Estimated by a model fitted to DFT

wurtzite AlN in P63mc, 1NN complex of an extra Ni atom between lattice sites with Co at an interstitial site / ML-estimated HSE06 / reaction energy gain for Co_i(+1) + Ni_i(+1) → Co_i–Ni_i(+2): -0.29 eV
fluorite CaF2, C on Ca's site next to C on F's site / ML-predicted HSE06 (remark: shallow levels aren't counted) / CBM-referenced depth of ε(+7/+5): 7.03 eV
2H-WS2, F at an interstitial site as a nearest neighbour of a single Te atom replacing S / ML-predicted HSE06 / neutral-state association energy: 0.01 eV
ferroelectric orthorhombic HfO2, Si_Hf substitution beside manganese on the hafnium site / surrogate HSE06 (remark: shallow levels aren't counted) / thermodynamic -4/-5 level above the valence band: 5.52 eV
HfZrO4 in Pc, Al_Hf-Mg_Zr complex, an ordered alloy / estimated HSE06 / equilibrium binding energy at mid-gap: -0.1 eV
zinc-blende ZnSe in F-43m, C on Se's site next to Cd on Zn's site / ML-predicted HSE06 (remark: shallow levels aren't counted) / transition level above valence band (+2/0): 0.15 eV
SnO2 in P42/mnm, W interstitial in the +4 charge state, rutile / surrogate HSE06 / energy barrier for diffusion (excluding formation): 1.56 eV
c-Si, single In atom replacing Si and Zr substituting for Si side by side / ML-predicted HSE06 (remark: shallow levels aren't counted) / +1/0 thermodynamic level (from VBM): 0.15 eV
quartz (SiO2) in P3221, Ca at a site normally held by Si as a nearest neighbour of Mg on the Si sublattice / ML-estimated HSE06 / energy released by the reaction Ca_Si(0) + Mg_Si(-1) → Ca_Si–Mg_Si(-1): 3.08 eV
diamond-cubic Ge in Fd-3m, complex of a C_i interstitial and a Li atom at an interstitial site / ML-estimated HSE06 / energy gain upon C_i(0) + Li_i(+1) → C_i–Li_i(+1): 0.65 eV
BN in F-43m, Ru(i)(+1), zinc-blende / ML-estimated r2SCAN / migration barrier: 1.65 eV
orthorhombic Si2N2O, complex of Ge on the Si site and O replacing a Si atom / ML-predicted HSE06 (remark: shallow levels aren't counted) / 0/-1 charge-state transition energy above the VBM: 3.95 eV
tetragonal SrTiO3, In on Sr's site next to Na on Ti's site / estimated HSE06 (remark: shallow levels aren't counted) / 0/-2 level, VBM-referenced: 1.1 eV
alpha-BeO, silicon atom occupying an oxygen site beside lanthanum at a beryllium site / surrogate HSE06 / energy released by the reaction La_Be(+1) + Si_O(+1) → La_Be–Si_O(+2): 1.37 eV
cubic In2O3, nearest-neighbour configuration of one Sc atom in place of a host In atom and the Al-on-In substitution / ML-HSE06 / binding energy with the Fermi level at the host's own trapped hole's level: -0.07 eV
c-BAs, Cl_As-Zn_B pair / ML-predicted HSE06 (remark: shallow levels aren't counted) / transition level for +1/0 relative to the VBM: 1.2 eV
β-Si3N4, potassium in place of one silicon atom next to tin in place of one silicon atom / surrogate HSE06 (remark: shallow levels aren't counted) / location of ε(-1/-2) above the valence band edge: 2.5 eV
zinc-blende GaAs in F-43m, P on Ga's site next to interstitial H / ML-HSE06 / fixed-charge binding energy for P_Ga(0) + H_i(+1) → P_Ga–H_i(+1): 1.66 eV
zinc-blende GaP in F-43m, nearest-neighbor pair of Sn at a Ga site and a N atom occupying a P site / ML-estimated HSE06 / energy released by the reaction N_P(0) + Sn_Ga(+1) + e⁻ → N_P–Sn_Ga(0): 0.31 eV
cubic Y2O3, substitutional Al on the Y site directly beside one Ni atom in an interstitial position / surrogate HSE06 / binding energy (positive if they attract) (Al_Y(-1) + Ni_i(-1) → Al_Y–Ni_i(-2)): 0.81 eV
zinc-blende InP, substitutional Ti on the In site next to a single Cu interstitial / ML-predicted HSE06 / pair binding energy at total charge +2: -0.23 eV
In0.5Ga0.5As, with In and Ga in alternate (001) planes (the real alloy is mostly random), Sc_Ga-Sn_In complex / surrogate HSE06 / neutral-state association energy: 0 eV
monoclinic Ga2O3, As on O's site next to In on Ga's site / ML-estimated HSE06 / binding energy of the +5 complex: -0.15 eV
zinc-blende GaSb, N at a site normally held by Sb and a single C interstitial on neighbouring sites / estimated HSE06 / defect-pair binding energy for N_Sb(0) + C_i(-2) → N_Sb–C_i(-2): 1.19 eV